Estimated by a model fitted to DFT

estimated r²SCAN+rVV10 run on osmium(0001)–Si-terminated FeSi-type cobalt monosilicide (111) interface (remark: this method has passed no lab check, and failed one on pairs that react) finished: work of interfacial separation per unit area = 4.2 J/m2
estimated r²SCAN+rVV10 run on monoclinic CaGa₄O₇(100) on monoclinic gallium oxide (100) finished: interface separation energy = 1.4 J/m2